Surrogate-model predictions

Compound, Method, Remark, W_sep [J/m²]
P4/mcc NbTe4(100) on Immm V3B4(001), surrogate r2SCAN+rVV10, -, 2.21
tetragonal NbPd₃(112)/hexagonal WSe₂(0001) interface, surrogate r2SCAN+rVV10, this method failed a lab check: work of separation, 1.11
cubic Mo₃Ge(100)/tetragonal Rb₂CaH₄(001) interface, surrogate r2SCAN+rVV10, this method failed a lab check: work of separation, 0.89
face-centered cubic Al(110)/cubic Na₂Se(111) interface, surrogate r2SCAN+rVV10, this method failed a lab check: work of separation, 0.43
orthorhombic Gd₃NbO₇(010)/cubic NaF(100) interface, surrogate r2SCAN+rVV10, -, 0.61
hexagonal AuSn(0001)/tetragonal FePt(001) interface, surrogate r2SCAN+rVV10, -, 3.45
I-4m2 KGa3(112) on I-4 Cu2ZnGeTe4(001), surrogate r2SCAN+rVV10, -, 1.2
C2/m Zn2V2O7(021) on Fm-3m Mg2Si(110), surrogate r2SCAN+rVV10, -, 1.62